Estimates, from a fitted model

# ML-estimated band gap [eV]; ML-estimated volume per atom [Å^3]; ML-estimated room-temperature thermal conductivity [W/(cm K)]; ML-estimated zero-frequency dielectric constant
CaSi<sub>4</sub>Ir<sub>4</sub>In<sub>2</sub> 0.38 17.4 0.044 30.0
BaGa2GeO6 4.59 13.5 0.027 11.1
Sn<sub>0.4</sub>Ge<sub>0.6</sub>S 1.37 22 0.010 25.0
Zn<sub>0.89</sub>Mn<sub>0.11</sub>O 3.29 12.1 0.10 8.9
Cd<sub>0.11</sub>Zn<sub>0.89</sub>Se 2.50 23 0.048 9.1
InCuAs₂S₆ 1.54 22 0.012 15.3
BiI<sub>0.37</sub>Br<sub>0.63</sub>O 1.91 22 0.009 40.5
CoPSe (cobalt phosphoselenide) 0.43 14.8 0.16 22.5
Lu2As2O7 4.95 13.3 0.044 10.2
V<sub>2</sub>DyNa<sub>3</sub>O<sub>8</sub> 3.52 14.0 0.026 9.7
Al<sub>1.78</sub>Ga<sub>0.22</sub>Se<sub>3</sub> 3.02 25 0.015 8.9
Hf<sub>0.1</sub>Nb<sub>0.9</sub>FeSb 0.49 17.5 0.08 40.1
OsS<sub>1.95</sub>O<sub>0.05</sub> 2.01 14.8 0.19 17.8
LiMg<sub>2</sub>LaH<sub>7</sub> 2.88 10.4 0.046 12.8
Cu<sub>3</sub>CsTl<sub>2</sub>Se<sub>5</sub> 0.77 26 0.0043 18.0
Zr<sub>0.76</sub>Ti<sub>0.24</sub>O<sub>2</sub> 3.86 11.2 0.032 33.2
VMg2BiO6 2.94 12.9 0.022 12.0
AgBaSbO<sub>3</sub> 2.79 18.7 0.011 12.5
ErRbGeSe<sub>4</sub> 2.17 29 0.009 11.0
Se0.1Mg0.9SiP2 2.21 21 0.11 10.6
BiAlBa<sub>2</sub>Se<sub>5</sub> [Cmc2<sub>1</sub>, #36] 1.88 30 0.0047 20.6
K<sub>2</sub>P<sub>0.05</sub>Mn<sub>0.95</sub>Ge<sub>2</sub>Se<sub>6</sub> [P4/ncc, #130] 1.81 29 0.009 9.3
Cr<sub>2</sub>CuO<sub>14</sub>Te<sub>2</sub>Y<sub>2</sub> 2.26 12.1 0.033 11.7
GaPb6BrO7 2.72 19.8 0.009 22.7
Al<sub>0.108</sub>Sm<sub>0.027</sub>Ga<sub>0.365</sub>In<sub>0.5</sub>P 1.95 23 0.059 12.3
Sc0.03NbFe0.97O4 1.94 11.3 0.036 28.0
Ga<sub>2</sub>Cs<sub>2</sub>As<sub>2</sub>O<sub>9</sub> 4.84 17.9 0.021 7.1
CeTeO4 2.75 14.4 0.026 15.0
ZnS<sub>0.6</sub>O<sub>0.4</sub> 2.97 16.4 0.072 9.0
Sb<sub>0.3</sub>Si<sub>0.7</sub> [R-3m, #166] 0.69 23 0.10 16.6
Cs<sub>1.8</sub>Rb<sub>0.2</sub>In<sub>6</sub>Ge<sub>3</sub>Te<sub>14</sub> [P-3m1, #164] 1.19 37 0.0052 14.2
HgCuAsS<sub>3</sub> 1.54 21 0.0069 17.4